Neither calculated nor measured, every value below is a machine-learned model's estimate of what the named method would find. Some random noise has been added.

Checked the surrogate HSE06 complex binding energy (sum of the two neutral formation energies minus that of the neutral pair) for Si with one O atom in an interstitial position sitting right next to Ni at an interstitial site and got about 0.53 eV.
We report the surrogate HSE06 binding energy for interstitial Mn as a nearest neighbour of substitutional N in silicon (remark: all defects neutral) as about 1.33 eV.
Surrogate HSE06 puts the binding energy (separated minus paired, all defects neutral) for one F atom in an interstitial position paired with one Sc atom in an interstitial position at nearest-neighbour distance in SiGe at 1.89 eV.
For substitutional vanadium and Sn on the Si sublattice on neighbouring sites in silicon, the neutral-pair binding energy (positive when the pair is more stable than its separate neutral parts) at the surrogate HSE06 level of theory is about 0.72 eV.
If surrogate HSE06 is used for a complex of interstitial W and the Ta-on-Si substitution at nearest-neighbour separation in SiGe, ordered as zinc blende (the real alloy is random), the resulting pair dissociation energy (energy needed to split the neutral pair into isolated neutral defects) is 1.14 eV.
Estimated defect-defect binding energy for a substitutional Cd atom immediately neighbouring the Co_i defect in Ge (remark: all defects neutral) (surrogate HSE06): about 1.3 eV.
The surrogate HSE06 result for the pair stabilization energy (energy saved by combining two neutral defects into a neutral complex) of an extra Cu atom between lattice sites and a substitutional Al atom side by side in Ge is about 1.3 eV.
For the nearest-neighbour configuration of an extra vanadium atom between lattice sites and a single Ru atom replacing Ge in SiGe, ordered as zinc blende (the real alloy is random), the surrogate HSE06 defect binding energy (pair and separate parts all uncharged, positive means bound) is about 2.1 eV.
If surrogate HSE06 is used for germanium containing the Cu_i defect and a vacant Ge site as nearest neighbours (remark: all defects neutral), the resulting pairwise binding energy is 2.9 eV.
In this work, the binding energy (separated minus paired, all defects neutral) for SiGe (F-43m) with Ta occupying one Ge site sitting right next to the Cd-on-Si substitution at the surrogate HSE06 level is 1.09 eV.
The pairing energy (isolated neutral defects minus neutral pair, positive if bound) obtained with surrogate HSE06 for an interstitial Hf atom immediately neighbouring substitutional Nb on the Si site in Si (Fd-3m) is 1.97 eV.
The table lists the surrogate HSE06 pair binding energy for interstitial Pd next to the Zr_i defect in germanium (remark: all defects neutral) as 1.23 eV.
According to surrogate HSE06, the binding energy (drop in energy from two distant neutral defects to one neutral pair) for a single Cr atom replacing Ge directly beside the Nb_i defect in Ge (Fd-3m) equals 2.5 eV.
Note on the nearest-neighbour configuration of interstitial Zr and the Li_Ge substitutional defect in Ge: binding energy (cost of moving the two defects far apart, all species neutral) with surrogate HSE06 is 2.6 eV.
